PdLa2O6I in P4/mmm, no. 123 by ML-r2SCAN+U => product of resistivity and electron mean free path along the most favourable axis 32.4 ×10⁻¹⁶ Ω m²